A fitted model's guesses for real and hypothetical materials (not first-principles results):

Calculations on Gd3NiAlS7 (R-3) with ML-hybrid DFT (HSE06) yield an electronic dielectric constant of 6.7. Calculations on the NiMnSb(111) (F-43m)/TiO2(100) (P42/mnm) contact with ML-r2SCAN+rVV10 with HSE06 band edges (remark: this method failed a lab check) yield a Φ_Bn of 0.5 eV. With ML-r2SCAN+rVV10, we obtain for Ba2Ti2ZnSn2BO12 (Amm2, No. 38) an E_f of -2.7 eV per atom. Calculations on LaYH4 (R-3m) with ML-DFT (r2SCAN) yield a bulk modulus K of 73 GPa.